Approximate values from a learned model (not first-principles results):

Mg4AuIn2 [I4/mmm]; ML-DFT-r2SCAN; R_min at the reflectivity dip: 73.5 %
PdInTe4 (palladium indium telluride) [C2/m]; ML-r²SCAN+rVV10; R_min at the reflectivity dip: 57.4 %
Fe5CuRh2 intermetallic [I4/mmm]; ML-DFT-r2SCAN; R_min at the reflectivity dip: 53.6 %
Ca2Cu4GeAs3 [P-4m2]; ML-DFT-r2SCAN; R_min at the reflectivity dip: 33.2 %
ScRhBi2 intermetallic [I4/mmm]; ML-DFT-r2SCAN; R_min at the reflectivity dip: 53.5 %
Y8Tm9Sc3Se20 (yttrium thulium scandium selenide) [P3m1]; ML-DFT-r2SCAN; R_min at the reflectivity dip: 9.3 %
ScTiPd6 [Fm-3m]; ML-DFT-r2SCAN; R_min at the reflectivity dip: 57.4 %
Mn2NiAgN [P4/mmm]; ML-DFT-r2SCAN; R_min at the reflectivity dip: 40.9 %